HfTiCoIr (F-43m) by ML-r2SCAN meta-GGA => spin polarisation of the current 46 %
ThNi2 (10-11)/monoclinic HfO2 (11-1) Schottky contact, lattice match 2 by ML-r2SCAN+rVV10 with HSE06 band edges (remark: this method failed a lab check) => Schottky barrier Φp 4.38 eV
MgCdAlSe3 (#8) by ML-r2SCAN meta-GGA => dimensionless Fröhlich coupling strength for electrons 0.67
LiZnSiAgS4 (#5) by ML-r2SCAN meta-GGA => hydrostatic d coefficient magnitude 0.29 pC/N
La2FeP2 (#139) by ML-r2SCAN meta-GGA => Fermi velocity vF (rms) 3.02 ×10⁵ m/s
Zn2Si3O8 (#12), neutral vacant Zn site, Zn-rich conditions by ML-r2SCAN meta-GGA => formation energy before geometry optimization 7.1 eV
Tb2CaGe2 (#127) by ML-r2SCAN meta-GGA => imaginary part of the dielectric constant at a wavelength of 633 nm 17.0
Sr2YbWO6 (#14) by ML-r2SCAN meta-GGA => ΘD from the first moment of the phonon DOS 561 K
ordered Zn0.2Cd0.8Te (#160), at a temperature of 300 K by ML-r2SCAN+rVV10 => lattice contribution to the thermal conductivity with 100 nm grains 1.96 W/(m·K)
CsAgPbCl6 (#149) by ML-r2SCAN+rVV10 => in-plane electron effective mass m*ab 1.72 m_e
In2AsP (I-42d), Sn on In's site by ML-r2SCAN+rVV10 with HSE06 band edges (remark: further charges may be stable) => (0/+) donor level below the conduction band 0.00 eV
Fe2YSi (#225) by ML-r2SCAN meta-GGA => mean ε2 over 800–2500 nm (interband only, no Drude term) 30.9
Ti2PdO6 (P-31m) by ML-r2SCAN meta-GGA => electron-polaron binding energy Eb 116 meV
CuSbOSe (#4) by ML-r2SCAN meta-GGA => θ_Debye 204 K
Cu3PtSe4 (#139) by ML-r2SCAN meta-GGA => incompressibility K 88 GPa
La(SnN2)Cl (#11) by ML-r2SCAN meta-GGA => Poisson ratio (ν) 0.309